Machine-learning estimates:

* cubic CrH₂Se₂ [#218]: ML-r2SCAN+rVV10 electron effective mass 1.1 m_e
* orthorhombic Se₇H₃NO₄Zn [#33]: ML-r2SCAN+rVV10 electron effective mass 4 m_e